Estimates from a network trained on simulations for real and hypothetical materials (not first-principles results):

Task: estimate the ML-r²SCAN+rVV10 result for bilayer KGe2H3O3 (remark: this method failed a lab check).
Answer: interfacial work of separation 0.261 J/m2

Q: What does ML-r2SCAN meta-GGA give for Fe2WC3 (P63/mmc)?
A: The B0 is 284 GPa.

Q: What does ML-r2SCAN meta-GGA give for the ScIr2/β-Ga2O3(001) contact?
A: The energy per unit interface area is -0.68 J/m2.

Task: estimate the ML-r²SCAN+rVV10 result for bilayer W2SnCl10 (remark: this method failed a lab check).
Answer: interfacial work of separation 0.215 J/m2

Task: estimate the ML-r²SCAN+rVV10 result for melt-quenched amorphous Ge0.79Zn0.09Si0.08Y0.04O1.89 (remark: a learned potential made the glass).
Answer: mass density 3.83 g/cm3

Q: What does ML-r2SCAN meta-GGA give for Al5TiNi4 (P4/mmm)?
A: The B0 is 152 GPa.

Q: What does ML-RPBE give for a Fe5PdB4(010) slab (Pmmm)?
A: The ΔE_C (RPBE) is 1.95 eV.

Q: What does ML-r²SCAN+rVV10 with HSE06 band edges give for the orthorhombic Ag2BaSnS4(001)/rhombohedral BaSiF6(10-10) interface?
A: The ΔEv (Ag2BaSnS4 relative to BaSiF6) is 5.51 eV.

Q: What does ML-r²SCAN+rVV10 with HSE06 band edges give for the Pt(100)–SnSe monolayer interface (remark: this method failed a lab check)?
A: The Schottky barrier to the conduction band is 0.67 eV.

Q: What does ML-r²SCAN with HSE06 band edges give for Pt on Ag's site in Ag2MgSnS4 (I-4) (in the growth that favours it most) (remark: further charges may be stable)?
A: The formation energy ΔEf with the Fermi level at the center of the bandgap is 2.04 eV.

Q: What does ML-r2SCAN meta-GGA give for Zr4Sc8Si4Ge8Ir3 (P1)?
A: The rigidity modulus is 73 GPa.

Task: estimate the ML-HSE06+D3 result for Tl2PbHgO2 (P21/m).
Answer: predicted band gap 0.88 eV

Task: estimate the ML-r²SCAN+rVV10 result for the Cu(100)–HfSe2 monolayer interface.
Answer: unrelaxed work of separation W_sep 0.94 J/m2

Q: What does ML-r2SCAN meta-GGA give for Sc2Co3Sn (P63/mmc)?
A: The predicted band gap is 0.00 eV.

Q: What does ML-r2SCAN meta-GGA give for ordered LiCd0.3Zn0.7N (P-4m2)?
A: The rigidity modulus is 82 GPa.

Q: What does ML-r2SCAN meta-GGA give for Cs2ThW3O12 (R-3m) (remark: without LO-TO splitting)?
A: The top zone-centre optical mode is 939 cm⁻¹.